Machine-learning estimates for possibly hypothetical materials

formula & space group & theory & remark & result \\
\hline
BL MgCl$_{2}$ & - & ML-r²SCAN+rVV10 & this method failed a lab check & work of separation 0.168 J/m² \\
78HfO$_{2}$–22ZnO glass (mol%) & - & ML-r²SCAN with HSE06's shift & a learned potential made the glass; this method failed a lab check & estimated Tauc gap 5.20 eV \\
Al$_{2}$MgSiN$_{4}$ & I$\bar{4}$2m, No. 121 & ML-r²SCAN, averaged at 300 K, over all directions & - & mean hole mass 1.78 mₑ \\
Rh4PtCu & I422 & ML-DFT (PBEsol) & - & estimated band gap 0.00 eV \\